Surrogate-model predictions

[surrogate HSE06 hybrid DFT] 4H-SiC, Be(C)–Mg(Si) center (remark: shallow levels aren't counted): trap depth Ec − Et (2-/3-) = 0.58 eV
[ML-HSE06 hybrid DFT] m-HfO2, W(Hf)–Fe(i) center: binding energy Eb (W(Hf)′′′ + Fe(i)′ → (W(Hf)–Fe(i))′′′′, positive if bound) = 0.93 eV